According to ML-HSE06+D3, CuSi12As4V12F31 (P1) has an estimated band gap E_g of 1.28 eV. At the ML-HSE06 level, Ba4CoFeN4 (Cm) shows an estimated band gap E_g of 0.76 eV. At the ML-G0W0 with spin-orbit coupling level, K2GeSe2S (C2/m) shows an estimated band gap E_g of 3.77 eV. At the ML-G0W0 with spin-orbit coupling level, GaTe2S4F3 (C2/c) shows an estimated band gap E_g of 2.44 eV. According to ML-HSE06, BaCeTi2O7 (P6_3/mmc) has an estimated band gap E_g of 3.43 eV. At the ML-HSE06 level, SnP2Se6 (R3) shows an estimated band gap E_g of 1.39 eV. According to ML-HSE06, Yb2GdBiS3O3 (C2/m) has an estimated band gap E_g of 1.71 eV. According to ML-HSE06, Na2Ti3O7 (P-1) has an estimated band gap E_g of 4.74 eV. At the ML-HSE06 level, Cs3LuSb2O6 (P-3m1) shows an estimated band gap E_g of 3.76 eV. According to ML-HSE06, ZnMoN2 (Pna2_1) has an estimated band gap E_g of 0.67 eV. According to ML-HSE06, HgZnMn2S4 (P-42m) has an estimated band gap E_g of 2.37 eV. According to ML-HSE06, MgW2O7 (P-1) has an estimated band gap E_g of 3.97 eV. According to ML-HSE06, Sr8Th3As6Se3S6 (Cmmm) has an estimated band gap E_g of 0.00 eV. According to ML-HSE06, C14H15BrINO2 (P-1) has an estimated band gap E_g of 3.94 eV. According to ML-DD-r2SCANH with spin-orbit coupling, weberite-type Sm3TaO7 (C222_1) (remark: 4f levels left out) has an estimated band gap E_g of 5.97 eV. According to ML-HSE06, ordered Cs1.5Rb0.5TlF3 (C2/m) has an estimated band gap E_g of 5.11 eV. According to ML-HSE06, K2MgCd2Te4 (Pnma) has an estimated band gap E_g of 2.38 eV. According to ML-HSE06, Rb2NiAlCl7 (Imma) has an estimated band gap E_g of 4.16 eV. At the ML-evGW0 level, CdSI (C2/m) shows an estimated band gap E_g of 3.23 eV. At the ML-HSE06 level, Li3TlF6 (P31c) shows an estimated band gap E_g of 5.27 eV. According to ML-HSE06, CaCu2(BO3)2 (I-42m) has an estimated band gap E_g of 3.83 eV. According to ML-HSE06, Nb6O13 (C2) has an estimated band gap E_g of 0.71 eV. According to ML-GW (G0W0@r2SCAN), Sc4O4(OH)2Se (R-3m) has an estimated band gap E_g of 3.00 eV. At the ML-HSE06 level, Ba7H12I2 (P-6) shows an estimated band gap E_g of 4.24 eV. At the ML-GW (G0W0@HSE06) level, MnAl2ON2 (P3m1) shows an estimated band gap E_g of 3.20 eV. At the ML-HSEsol level, Ba11HgZr4Te16 (Cm) shows an estimated band gap E_g of 0.56 eV. At the ML-evGW0 level, CoSb2NO9 (C2/m) shows an estimated band gap E_g of 3.51 eV. According to ML-HSE06, IrH (Fm-3m) has an estimated band gap E_g of 0.00 eV. At the ML-HSE06 level, BeSO4·4H2O (Cmce) shows an estimated band gap E_g of 7.55 eV. According to ML-HSE06, CoF2 (P-31m) has an estimated band gap E_g of 5.08 eV. According to ML-HSEsol, ScAgBaTe3 (Imm2) has an estimated band gap E_g of 0.87 eV. According to ML-HSE06, NaLaScNbO6 (C2/m) has an estimated band gap E_g of 4.61 eV.